These calculated values have been blurred a little, so none is exact

[approximate HSE06] monoclinic HfO2 (P21/c), Mg on the Hf site paired with a Cu interstitial (remark: the host may rearrange around Mg_Hf(+2)): equilibrium binding energy at the host's own trapped hole's level = -0.49 eV
[approximate HSE06] diamond-cubic Ge (Fd-3m), H atom at an interstitial site paired with an O_i interstitial (remark: at or just beyond a band edge in HSE06): +1/-1 level relative to the VBM = 0.56 eV